Surrogate-model predictions

With ML-estimated r2SCAN+rVV10, we obtain for Zr(10-11) [P63/mmc] on top of CoPt(100) [P4/mmm] a W_sep of 4.99 J/m2. With ML-estimated r2SCAN+rVV10, we obtain for Nb2GaC(0001) [P63/mmc] on top of WS2(0001) [P63/mmc] (remark: this method failed a lab check: work of separation) a W_sep of 2.04 J/m2. Calculations on P-3m1 Ba3MgNb2O9(11-20) on Pm-3m CsCl(110) with ML-estimated r2SCAN+rVV10 yield a W_sep of 0.78 J/m2. With ML-estimated r2SCAN+rVV10, we obtain for TmAu(111) [Pm-3m] on top of YCu5(0001) [P6/mmm] a W_sep of 2.97 J/m2. With ML-estimated r2SCAN+rVV10, we obtain for WC(10-10) [P-6m2] on top of MgB2(10-11) [P6/mmm] a W_sep of 3.48 J/m2. With ML-estimated r2SCAN+rVV10, we obtain for AuZn(111) [Pm-3m] on top of Cr3C(010) [Pnma] a W_sep of 3.75 J/m2. With ML-estimated r2SCAN+rVV10, we obtain for NbAs(103) [I41md] on top of Gd2O3(110) [Ia-3] (remark: this method failed a lab check: work of separation) a W_sep of 1.34 J/m2. Calculations on Cmce Ga(111) on P63/mmc Ta2AlC(0001) with ML-estimated r2SCAN+rVV10 yield a W_sep of 3.99 J/m2.